{"formula": "Pd6Co7", "sg": "R-3m", "case": "(10-14) surface", "xc": "ML-DFT (r2SCAN)", "r2SCAN-calculated adsorption energy E_ads for NH3 [eV]": -1.0}